README: all listed values are machine-learned estimates of what the stated method would give and should not be cited as calculations or measurements. Some random noise has been added.

For Ir(111)/La<sub>2</sub>O<sub>3</sub>(0001) with 7.5 atoms/nm² of F between film and substrate (remark: not checked against measurements), ML-r²SCAN gives the relaxed separation energy per unit area as 1.8 J m-2.
For reference, the ML-r²SCAN segregation energy per atom (most stable interface position minus a position inside the semiconductor) for a single Mn interstitial at the interface of Si(111) with an overlayer of Sr (fcc) (remark: an idealized interface) is about -1.12 eV.
At the ML-r²SCAN level, the segregation energy (final minus initial energy as the dopant leaves the semiconductor interior for the best interface site) for interstitial Pd at the Ge(001) face beneath a layer of Sr (remark: an idealized interface) is -2.5 eV.
For interstitial Al added to a dopant-vacancy complex of composition GaV in Si (remark: all defects neutral), we find the ML-HSE stepwise interstitial binding energy to be about 5.38 eV.
The value we adopt for the ML-HSE incremental binding energy (separate cluster and interstitial minus the combined complex, all neutral) of the defect in Ge (germanium) made by adding the Mn interstitial to a complex of one vacancy and four Si on adjoining lattice sites is 4.5 eV.
For reference, the ML-r²SCAN relaxed separation work (lower of the values for leaving the impurity on the film or on the substrate) for the Sb(0001)/Mo-terminated Mo<sub>3</sub>Si(001) interface after the addition of Si at a coverage of 1.83 ML (remark: not checked against measurements) is 0.1 J m-2.
